Estimated by a model fitted to DFT

Formula  Method  Remark  Work of separation [J/m²]
rhombohedral MoB₂(10-14) on a tetragonal BaTiO₃(100) substrate  ML-predicted r²SCAN+rVV10  this method failed a lab check: work of separation  1.65
Pm-3m FeNi3(111) on P-3m1 Sc2C(0001)  ML-predicted r²SCAN+rVV10  -  3.9
hexagonal CdSe(10-10) on an orthorhombic CuSbS₂(001) substrate  ML-predicted r²SCAN+rVV10  -  0.45
Cu(001)/LiGaO₂(100) (β-NaFeO2 structure)  ML-predicted r²SCAN+rVV10  this method failed a lab check: a work of adhesion's change between two substrates  1.76
cubic LaMg(100) on a tetragonal Mo₂B(001) substrate  ML-predicted r²SCAN+rVV10  -  3.34
CrB-type NiB(010) on a L21 Co₂FeAl(111) substrate  ML-predicted r²SCAN+rVV10  -  4.22
delafossite PtCoO₂(0001) on a tetragonal NbP(103) substrate  ML-predicted r²SCAN+rVV10  -  5.08
cubic YMg(110) on a tetragonal CrO₂(100) substrate  ML-predicted r²SCAN+rVV10  -  4.13
I4/mmm Pt2Si(101) on P-3m1 La2O2Se(0001)  ML-predicted r²SCAN+rVV10  this method failed a lab check: work of separation  1.53
Fm-3m ScB12(111) on Fm-3m YB12(111)  ML-predicted r²SCAN+rVV10  -  6.09
bcc W(110) on a monoclinic Ni₃Sn₄(20-1) substrate  ML-predicted r²SCAN+rVV10  -  3.39
tetragonal KrF₂(101) on a rhombohedral NaErS₂(0001) substrate  ML-predicted r²SCAN+rVV10  -  0.66
cubic HoTl(100) on a cubic LaN(100) substrate  ML-predicted r²SCAN+rVV10  this method failed a lab check: work of separation  2.25
P63/mmc Mo2GaC(10-10) on Fm-3m TaC(100)  ML-predicted r²SCAN+rVV10  -  1.86
hexagonal Ni₃N(0001) on a hexagonal NbSe₂(0001) substrate  ML-predicted r²SCAN+rVV10  -  1.99
P-6m2 LiPd(0001) on P63/mcm Hf5Al3N(10-10)  ML-predicted r²SCAN+rVV10  -  3.83
K(110) on NaF(001) (rock salt structure)  ML-predicted r²SCAN+rVV10  this method failed a lab check: a work of adhesion's change between two substrates  0.21
P63/mmc Ru(0001) on F-43m SiGe(110)  ML-predicted r²SCAN+rVV10  this method failed a lab check: work of separation  3.97
hexagonal LaGa₂(10-11) on a hexagonal PbI₂(0001) [4H polytype] substrate  ML-predicted r²SCAN+rVV10  this method failed a lab check: work of separation  0.36
Sr(111)/HfO₂(−111) (baddeleyite structure)  ML-predicted r²SCAN+rVV10  this method failed a lab check: a work of adhesion's change between two substrates  1.04
tetragonal Hf₂Ge(101) on a monoclinic As₂Te₃(100) substrate  ML-predicted r²SCAN+rVV10  this method failed a lab check: work of separation  1.95
trigonal CaMg₂Sb₂(0001) on a cubic InP(111)B substrate  ML-predicted r²SCAN+rVV10  -  1.16
I4/mmm VNi3(001) on R-3m RbSmS2(11-20)  ML-predicted r²SCAN+rVV10  this method failed a lab check: work of separation  1.9
Fd-3m C(111) on R-3m Ge4As2Te7(0001)  ML-predicted r²SCAN+rVV10  -  0.76
hexagonal Ru(10-10) on a tetragonal TiAl₃(101) substrate  ML-predicted r²SCAN+rVV10  -  4.89
cubic SrTl(110) on an orthorhombic LaRh(010) substrate  ML-predicted r²SCAN+rVV10  -  1.16
Im-3m W(110) on P63/mmc MoS2(0001)  ML-predicted r²SCAN+rVV10  this method failed a lab check: work of separation  1.45
Pb(001)/W₅Si₃(101) (W5Si3 structure)  ML-predicted r²SCAN+rVV10  this method has passed no lab check, and failed one on pairs that react  1.9
Ce(111)/ZnGa₂O₄(001) (spinel structure)  ML-predicted r²SCAN+rVV10  this method failed a lab check: a work of adhesion's change between two substrates  2.05
R-3m PtTe(0001) on P6/mmm YSi2(10-11)  ML-predicted r²SCAN+rVV10  -  0.79
Hf(0001)/SnO(001) (litharge structure)  ML-predicted r²SCAN+rVV10  this method failed a lab check: a work of adhesion's change between two substrates  1.55
Fm-3m LaSb(100) on Fm-3m MgO(100)  ML-predicted r²SCAN+rVV10  this method failed a lab check: work of separation  0.47